| crystal | space group | system | functional | remark | result |
|---|---|---|---|---|---|
| Ge57Te31S12 glass | - | - | ML-r2SCAN | a learned potential made the glass | static dielectric constant 28.0 |
| intermetallic Mg13In3(102) surface | Amm2, No. 38 | - | ML-r2SCAN | - | surface energy 0.63 J/m2 |
| rubidium copper niobium telluride Rb2CuNbTe4 | Aem2, No. 39 | (100) slab | ML-r2SCAN+rVV10 | - | surface energy 0.23 J/m2 |
| cubic SrF2(111) on orthorhombic La3TaO7(001) | - | - | ML-r2SCAN+rVV10 | this method failed a lab check | work of separation 1.03 J/m² |
| Au(111) on TiN(001) (rock salt structure) | - | - | ML-r2SCAN+rVV10 | this method failed a lab check | work of separation 1.74 J/m² |
| strontium zinc fluoride SrZn2F7 | Cmmm, No. 65 | - | ML-r2SCAN | - | estimated band gap 0.00 eV |
| alpha-potassium erbium tungstate(010) surface | - | from the bulk band edges | ML-r2SCAN | 4f levels left out | ionization potential 6.25 eV |
| hexagonal Hf3Al3C5(0001) on orthorhombic MoP2(010) | - | - | ML-r2SCAN+rVV10 | this method failed a lab check | work of separation 2.39 J/m² |
| tungsten diselenide (WSe2) | P6_3/mmc, No. 194 | O replacing Se (O_Se) | ML-HSE06 | further charges may be stable | transition level above valence band (0/-1) 1.71 eV |
| yttrium chloride (YCl3) | C2/m, No. 12 | - | ML-r2SCAN and r2SCAN+rVV10 | - | electronic permittivity 2.79 |
| β-PbF2(110) on cubic Y2O3(110) | - | - | ML-r2SCAN+rVV10 | this method failed a lab check | work of separation 1.64 J/m² |
| intermetallic MoIrCo7(010) surface | Fmm2, No. 42 | - | ML-LDA | - | work function 5.17 eV |
| Ag2BeGeTe4 | I-4, No. 82 | H interstitial (H_i) | an ML model of the study of a defect (r2SCAN, against HSE06's band edges) | further charges may be stable | defect's formation energy in mid-gap, under the growth that favours it 1.73 eV |
| In2Si2Te(100) surface | I4_1/amd, No. 141 | - | ML-r2SCAN+rVV10 | - | work function 4.48 eV |
| Hf35As22Sb17Se26 glass | - | - | ML-r2SCAN+rVV10 | a learned potential made the glass | formation energy -0.81 eV/atom |
| antimony in copper at 650 K | - | - | ML-r2SCAN | - | free energy of segregation to grain boundaries -0.72 eV |
| monolayer α-In2Se3 (tetrahedral In down) supported on TiC(100) | - | - | ML-r2SCAN+rVV10 | - | unrelaxed work of separation 0.34 J/m² |
| RuAl(110)/NaTaO3(120) stack | - | - | ML-r2SCAN+rVV10 with HSE06 band edges | - | electron barrier 0.32 eV |
| magnesium titanium oxide MgTi4O8 | R3m, No. 160 | - | ML-r2SCAN+U | - | bulk modulus 154 GPa |
| Mg0.46Si0.26Y0.19Ti0.09O0.768N0.451 glass | - | - | ML-HSE06 | a learned potential made the glass | estimated gap with tail states 3.59 eV |
| intermetallic ScAu(102) surface | Pnma, No. 62 | - | ML-r2SCAN | - | surface energy 1.34 J/m2 |
| Ca3Si2O7 | P21/c | - | ML-r2SCAN | without LO-TO splitting | highest zone-center phonon 1063 cm-1 |
| amorphous Sn56Al38Ge6 oxide | - | - | ML-r2SCAN | a learned potential made the glass | static dielectric constant 12.4 |
| Fm-3m Tl2PtCl6(100) on P-4m2 InGaAs2(112) [zincblende (110)], fit 3 | - | - | ML-r2SCAN+rVV10 | this method failed a lab check | work of separation 0.20 J/m² |